Li<sub>8</sub>Bi<sub>3</sub> (R-3m) by ML-DFT (r2SCAN) -> transverse sound speed 2.0 km/s
RbMgScCl<sub>6</sub> (P-31c) by ML-r2SCAN+rVV10 shifted to the HSE06 gap -> refractive index at 589 nm 1.7
Na<sub>2</sub>ZnIn<sub>2</sub>S<sub>5</sub> (Cm) by ML-DFT (r2SCAN) -> electron Frohlich coupling 1.1
BaP<sub>6</sub>O<sub>12</sub>H<sub>4</sub> (Fmm2) by ML-r2SCAN shifted to the HSE06 gap -> refractive index at 589 nm 1.6